Values estimated by a neural network for real and hypothetical materials (not first-principles results)

Ce-Pt-Sn compound CePtSn (F4̄3m, no. 216), at a temperature of 300 K by ML-r²SCAN+rVV10 -> isotopically pure lattice thermal conductivity 4 W/(m K)
NdAgHg₂F₈ (neodymium silver mercury fluoride) (I422, no. 97) by ML-DFT (r2SCAN) -> hole mass 15 m_e
Ba8SrCa3S4O24 (Pc), (010) surface, from the bulk band edges by ML-DFT (r2SCAN) -> ionization potential 5.3 eV
HfSi on amorphous SiO2 by ML-DFT (r2SCAN) (remark: a learned potential made the glass; this method failed a lab check) -> effective work function 3.9 eV
Ni₆CuS₂ (nickel copper sulfide) (I4̄m2, no. 119), neutral sulfur vacancy (V_S), S-rich regime by ML-DFT (r2SCAN) -> formation energy 2.8 eV
CsAuSF(201) surface (Cmme, no. 67), from the bulk band edges by ML-DFT (r2SCAN) -> ionization potential 4.4 eV
FeCoSb (iron cobalt antimonide) (F4̄3m, no. 216) by ML-DFT (r2SCAN) -> plasma frequency 5.5 eV
Hf3C2 (C2/m), (10-1) surface by ML-r²SCAN+rVV10 -> surface energy 2.3 J/m2